Learned estimates of DFT results for known or invented materials

At the ML-r2SCAN level, a Sb₃Nb electrode on a-HfO₂ (remark: a learned potential made the glass) shows an unrelaxed work of separation of 0.33 J/m². According to ML-r2SCAN, Sr5Ta4O15 (space group P-3m1) has a κL (avg., isotopically pure, 300 K, r2SCAN-BTE) of 2.87 W/mK.